This document contains no calculations or measurements, only machine-learned estimates of what each named method would give. Some random noise has been added.

The ML-predicted r2SCAN functional places the work of separation (relaxed separated slabs minus the joined interface, per unit area, with the impurity on its preferred side) for B-ended aluminium diboride-type NbB2(0001) coated with Ru(0001), with N at 0.22 monolayer coverage at the boundary (remark: not checked against measurements) at about 2.73 J/m2.
Note that the ML-predicted r2SCAN+rVV10 relaxed separation work for Nb(110) bonded to Ti2N(111) (anti-rutile structure) with S impurities at 1.3e15 cm⁻² in between (remark: this method has passed no lab check, and failed one on pairs that react) is about 2.3 J/m2.
Checked the ML-predicted r2SCAN+rVV10 relaxed interfacial work of separation for B-ended aluminium diboride-type HfB2(0001) coated with W(110), with a sheet density of 1.3e15 B atoms per cm² at the boundary (remark: this method has passed no lab check, and failed one on pairs that react) and got 4.2 J/m2.
Result for Na(110) on C54-type TiSi2(001) with C at 1.50 monolayer coverage trapped beneath the film (remark: not checked against measurements), ML-predicted r2SCAN level, interfacial work of separation (both surfaces relaxed, impurity retained by the one that binds it more strongly): about 1.02 J/m2.
For the CuAu(101)-on-Zr-ended aluminium diboride-type ZrB2(0001) interface carrying C impurities at 7.7e14 cm⁻² (remark: this method has passed no lab check, and failed one on pairs that react), ML-predicted r2SCAN+rVV10 gives the interfacial work of separation as 2.5 J/m2.
For the Pt(111)/LiNbO3(11-20) (lithium niobate structure) junction incorporating F at a dose of 1.2e15 cm^-2 (remark: this method failed a lab check: a work of adhesion's change between two substrates), the ML-predicted r2SCAN+rVV10 relaxed work of separation (cost per unit area of detaching the film, with the impurity on the more favourable face) is 1.43 J/m².
Modelling an interface holding S at a dose of 2.7e14 cm^-2 between W(110) and orthorhombic perovskite-type YAlO3(010) (remark: not checked against measurements) with ML-predicted r2SCAN, one finds that the film-substrate work of separation (including relaxation, with the impurity remaining on the surface where it is more stable) is 1.48 J/m2.
The ML-predicted r2SCAN number for the relaxed separation energy per unit area of an interface holding a sheet density of 9.2e14 B atoms per cm² between Pb(111) and Hf-ended HfB2(0001) (aluminium diboride structure) (remark: not checked against measurements) is about 2.17 J/m2.
In the ML-predicted r2SCAN description of the Ir(001)/LiF(110) (rock salt structure) interface with H at a dose of 3.0e14 cm^-2 (remark: not checked against measurements), the relaxed work of separation (cost per unit area of detaching the film, with the impurity on the more favourable face) is about 0.1 J/m2.
For the Nb(110)-on-Ta-ended TaN(0001) (tungsten carbide structure) interface carrying 3.1e14 Al atoms per square centimetre (remark: not checked against measurements), the relaxed film-substrate work of separation at the ML-predicted r2SCAN level of theory is 3.8 J/m2.
The value we adopt for the ML-predicted r2SCAN work of separation (relaxed separated slabs minus the joined interface, per unit area, with the impurity on its preferred side) of the Mo(110)/anti-anatase-type Mo2N(001) interface with C at an areal density of 10.2 nm^-2 (remark: not checked against measurements) is 2.53 J/m2.
With ML-predicted r2SCAN, the relaxed work of separation for Ti(0001) on WC-ended ζ-Fe2N-type W2C(110) with S at 8.8 atoms per nm² where the two meet (remark: not checked against measurements) is 2.74 J/m2.
